In0.875Ga0.125As/In0.8125Ga0.1875As0.8125P0.1875 on InP(001) by ML-HSE06 + SOC (remark: this method failed a lab check) => CBO (In0.8125Ga0.1875As0.8125P0.1875 − In0.875Ga0.125As) 0.1 eV